{"formula": "P42/mnm CoF2 (101) on a Pbca ZnAs (001) substrate", "xc": "ML-r²SCAN+rVV10 with HSE06 band edges", "valence-band offset (film minus the substrate) [eV]": -2.41}